Estimated by a model fitted to DFT

With surrogate r²SCAN+rVV10, we obtain for NiAl(110) on Li2SiO3(100) (lithium metasilicate structure) (remark: this method failed a lab check: a work of adhesion's change between two substrates) a work of separation of 0.5 J/m².
Calculations on a film of Al(110) (Fm-3m) on MgSe(100) (Fm-3m) with surrogate r²SCAN+rVV10 (remark: this method failed a lab check: work of separation) yield a work of separation of 0.5 J/m².
Calculations on a film of MoSi$_2$(001) (I4/mmm) on MgGeP$_2$(110) (I-42d) with surrogate r²SCAN+rVV10 (remark: this method failed a lab check: work of separation) yield a work of separation of 1.6 J/m².
Calculations on Fm-3m Ag(100) on P-3m1 PtSe2(0001) with surrogate r²SCAN+rVV10 yield a work of separation of 1 J/m².
With surrogate r²SCAN+rVV10, we obtain for a film of Mo$_2$C(101) (Pbcn) on Pb(100) (Fm-3m) a work of separation of 2.3 J/m².
With surrogate r²SCAN+rVV10, we obtain for a film of CuAlO$_2$(11-20) (R-3m) on CaTe(100) (Fm-3m) a work of separation of 1.1 J/m².
Calculations on Pt$_3$Sn(111) on top of NaTaO$_3$(001) (orthorhombic perovskite type) with surrogate r²SCAN+rVV10 (remark: this method failed a lab check: a work of adhesion's change between two substrates) yield a work of separation of 0.8 J/m².
Calculations on a film of Nb$_3$Si$_2$(100) (P4/mbm) on Bi$_2$MgO$_6$(100) (P4$_2$/mnm) with surrogate r²SCAN+rVV10 (remark: this method failed a lab check: work of separation) yield a work of separation of 5.7 J/m².
With surrogate r²SCAN+rVV10, we obtain for a film of MoSi$_2$(110) (I4/mmm) on LaMg(110) (Pm-3m) a work of separation of 2.6 J/m².
Calculations on a film of NdZn(100) (Pm-3m) on BiVO$_4$(010) (C2/c) with surrogate r²SCAN+rVV10 (remark: this method failed a lab check: work of separation) yield a work of separation of 2.7 J/m².
Calculations on a film of InGaO$_3$(0001) (P6$_3$/mmc) on SrZrO$_3$(001) (Pnma) with surrogate r²SCAN+rVV10 yield a work of separation of 1.8 J/m².
Calculations on I4/mmm In(101) on Cmcm YSi(010) with surrogate r²SCAN+rVV10 yield a work of separation of 1.6 J/m².
Calculations on a film of V$_2$AlC(0001) (P6$_3$/mmc) on HfMo$_2$(110) (Fd-3m) with surrogate r²SCAN+rVV10 yield a work of separation of 4.8 J/m².
With surrogate r²SCAN+rVV10, we obtain for a film of TaN(11-20) (P-6m2) on LiCl(100) (Fm-3m) (remark: this method failed a lab check: work of separation) a work of separation of 0.7 J/m².
With surrogate r²SCAN+rVV10, we obtain for R-3m CuAlO2(01-12) on Cmcm BaZnOS(010) a work of separation of 0.9 J/m².
Calculations on a film of Cu(100) (Fm-3m) on KErS$_2$(0001) (R-3m) with surrogate r²SCAN+rVV10 (remark: this method failed a lab check: work of separation) yield a work of separation of 0.4 J/m².
Calculations on a film of SrCl$_2$(111) (Fm-3m) on CdSe(0001)A (P6$_3$mc) with surrogate r²SCAN+rVV10 yield a work of separation of 0.6 J/m².
With surrogate r²SCAN+rVV10, we obtain for a film of Al(111) (Fm-3m) on ZrC(100) (Fm-3m) a work of separation of 2.2 J/m².
Calculations on a film of PtSe$_2$(0001) (P-3m1) on MoSi$_2$(001) (I4/mmm) with surrogate r²SCAN+rVV10 yield a work of separation of 0.9 J/m².
Calculations on a film of Mo$_2$C(101) (Pbcn) on BaMg$_2$As$_2$(0001) (P-3m1) with surrogate r²SCAN+rVV10 (remark: this method failed a lab check: work of separation) yield a work of separation of 1.9 J/m².
With surrogate r²SCAN+rVV10, we obtain for a film of VP(10-10) (P6$_3$/mmc) on CsPbF$_3$(110) (Pm-3m) (remark: this method failed a lab check: work of separation) a work of separation of 0.6 J/m².
With surrogate r²SCAN+rVV10, we obtain for a film of Mn$_2$Au(110) (I4/mmm) on TiO(001) (C2/m) a work of separation of 2.2 J/m².
With surrogate r²SCAN+rVV10, we obtain for I222 Ag2BaSnS4(010) on Fm-3m HgF2(111) a work of separation of 1.1 J/m².
Calculations on a film of XeF$_2$(101) (I4/mmm) on BiGaO$_3$(001) (Pcca) with surrogate r²SCAN+rVV10 yield a work of separation of 0.5 J/m².
With surrogate r²SCAN+rVV10, we obtain for a film of NdMg$_2$(110) (Fd-3m) on NdSe(100) (Fm-3m) a work of separation of 1.2 J/m².
Calculations on a film of TaB$_2$(0001) (P6/mmm) on CaSnO$_3$(01-12) (R-3) with surrogate r²SCAN+rVV10 (remark: this method failed a lab check: work of separation) yield a work of separation of 2.6 J/m².
Calculations on a film of Zr(0001) (P6$_3$/mmc) on ScAl$_3$N$_4$(010) (Cm) [wurtzite (11-20)] with surrogate r²SCAN+rVV10 (remark: this method failed a lab check: work of separation) yield a work of separation of 2.6 J/m².
Calculations on P63/m PrBr3(11-20) on P63mc BeO(10-10) with surrogate r²SCAN+rVV10 yield a work of separation of 0.2 J/m².
Calculations on a film of NbAs(001) (I4$_1$md) on LiBr(100) (Fm-3m) with surrogate r²SCAN+rVV10 (remark: this method failed a lab check: work of separation) yield a work of separation of 0.9 J/m².
With surrogate r²SCAN+rVV10, we obtain for a film of PtSi(011) (Pnma) on MoC(10-10) (P-6m2) a work of separation of 2.6 J/m².
Calculations on a film of Ni$_2$In$_3$(10-10) (P-3m1) on LiNbO$_2$(0001) (P6$_3$/mmc) with surrogate r²SCAN+rVV10 (remark: this method failed a lab check: work of separation) yield a work of separation of 1.2 J/m².
With surrogate r²SCAN+rVV10, we obtain for a film of ZnSe$_2$(100) (Pa-3) on SrHCl(001) (P4/nmm) a work of separation of 0.2 J/m².